Properties predicted by machine learning for known or invented materials (not first-principles results)

## Ti4ZrCo5 (Cm)
ML-r²SCAN results
E_coh per atom: 5.13 eV atom⁻¹

## Sr2Ca24La2Zn3Bi18 (P1)
ML-r²SCAN+rVV10 results
E_coh per atom: 3.32 eV atom⁻¹

## VZnB (No. 189)
ML-r²SCAN results
E_coh per atom: 4.49 eV atom⁻¹

## BiGaHfS₅ (No. 62)
ML-r²SCAN+rVV10 results
E_coh per atom: 4.50 eV atom⁻¹

## Y₃Ni₆P₅ (No. 59)
ML-r²SCAN results
E_coh per atom: 5.15 eV atom⁻¹

## YZr2P (Cmcm)
ML-r²SCAN results
E_coh per atom: 5.60 eV atom⁻¹

## Ca₆MgAl (No. 139)
ML-r²SCAN results
E_coh per atom: 2.27 eV atom⁻¹

## Ca₂MnTa₃ (No. 212)
ML-r²SCAN results
E_coh per atom: 4.94 eV atom⁻¹

## K₂₁Rb₃V₈Se₃₂ (No. 61)
ML-r²SCAN+rVV10 results
E_coh per atom: 3.55 eV atom⁻¹

## Ca₂Mo₇Rh₄ (No. 201)
ML-r²SCAN+rVV10 results
E_coh per atom: 5.41 eV atom⁻¹

## GeS₂ (No. 122)
ML-r²SCAN+rVV10 results
E_coh per atom: 3.77 eV atom⁻¹

## Rb₉Sb₃MoW₂S₁₈ (No. 156)
ML-r²SCAN+rVV10 results
E_coh per atom: 3.83 eV atom⁻¹

## La₂Ge₃PdSi₄ (No. 115)
ML-r²SCAN results
E_coh per atom: 4.69 eV atom⁻¹

## ZrClBr (No. 157)
ML-r²SCAN results
E_coh per atom: 4.48 eV atom⁻¹

## YNi6Ga6 (P6/mmm)
ML-r²SCAN results
E_coh per atom: 4.23 eV atom⁻¹

## Ni5In3 (Cmmm)
ML-r²SCAN results
E_coh per atom: 3.86 eV atom⁻¹

## MgMoO4 (C2/m)
ML-r²SCAN results
E_coh per atom: 5.64 eV atom⁻¹

## La₂PtCu₃Al₄ (No. 115)
ML-r²SCAN results
E_coh per atom: 4.54 eV atom⁻¹

## Ge₅In₂Bi₂ (No. 64)
ML-r²SCAN results
E_coh per atom: 3.05 eV atom⁻¹

## Sn2OS (P3m1)
ML-r²SCAN results
E_coh per atom: 3.90 eV atom⁻¹

## Mg₃IrNi₂Sn₃ (No. 189)
ML-r²SCAN results
E_coh per atom: 3.72 eV atom⁻¹

## RuB (No. 11)
ML-r²SCAN results
E_coh per atom: 6.59 eV atom⁻¹

## Mg₉Ti₆In₃N₅ (No. 129)
ML-r²SCAN results
E_coh per atom: 4.14 eV atom⁻¹

## NaZnScN2 (P2/m)
ML-r²SCAN results
E_coh per atom: 4.10 eV atom⁻¹

## SrLi₃PaFe₄P₁₄ (No. 186)
ML-r²SCAN results
E_coh per atom: 4.03 eV atom⁻¹

## KNaMoS4 (P21/m)
ML-r²SCAN+rVV10 results
E_coh per atom: 3.93 eV atom⁻¹

## Mg2Co7 (Cmcm)
ML-r²SCAN results
E_coh per atom: 3.99 eV atom⁻¹

## La3Mg7Tl4 (Immm)
ML-r²SCAN results
E_coh per atom: 2.58 eV atom⁻¹

## Sr2Zn4Sb3P (P-4m2)
ML-r²SCAN results
E_coh per atom: 2.64 eV atom⁻¹

## Ni₆In₅Sn (No. 65)
ML-r²SCAN results
E_coh per atom: 3.72 eV atom⁻¹

## Cu3Ru4Ge (R-3m)
ML-r²SCAN results
E_coh per atom: 4.97 eV atom⁻¹

## BaGa2O4 (R-3m)
ML-r²SCAN results
E_coh per atom: 5.04 eV atom⁻¹